Estimates only: a machine-learned model predicted what each named method would give, and no value below is a calculation or measurement. Some random noise has been added.

System: the nearest-neighbour configuration of a single P atom replacing Ti and interstitial Pd in anatase TiO2; functional: estimated HSE06; binding energy (energy released when two neutral defects form a neutral pair): 1.1 eV.
System: Cu(111) in contact with CaO(001) (rock salt structure) across an interface containing 1.3e15 atoms/cm² of F (remark: not checked against measurements); functional: estimated r2SCAN; impurity-modified work of separation: 1.0 J/m2.
In this work, the film-substrate work of separation (including relaxation, with the impurity remaining on the surface where it is more stable) for CuAu(101)/Li3PO4(110) (lithiophosphate structure) with 9.1e14 atoms/cm² of Cl between film and substrate (remark: not checked against measurements) at the estimated r2SCAN level is 0.1 J/m².
We report the estimated HSE06 pair binding strength (energy by which the neutral pair lies below its separate neutral constituents) for the 1NN complex of substitutional Nb on the Ge site with the Cu interstitial in SiGe, ordered as zinc blende (the real alloy is random) as 1.12 eV.
Based on estimated r2SCAN+rVV10, the relaxed work of separation for TiAl-ended Ti3AlC(001) (antiperovskite structure) coated with K(110), with 5.1e14 atoms/cm² of Ti at the boundary (remark: this method has passed no lab check, and failed one on pairs that react) is estimated at about 0.7 J/m².
Estimated HSE06 puts the pairing energy (isolated neutral defects minus neutral pair, positive if bound) for the nearest-neighbour configuration of B substituting for Ge and Li substituting for Ge in Ge (Fd-3m) at 0.4 eV.
At the estimated HSE06 level, the binding energy (cost of moving the two defects far apart, all species neutral) for the first-neighbour pair formed by Ag on the Si sublattice and Sb occupying one Si site in Si is 1.0 eV.
Question: For one C atom in an interstitial position placed at the amorphous SiO2-on-SiGe3(001) interface (remark: an idealized interface; a learned potential made the glass), what is the segregation energy (final minus initial energy as the dopant leaves the semiconductor interior for the best interface site) in estimated r2SCAN? Answer: about -0.6 eV.
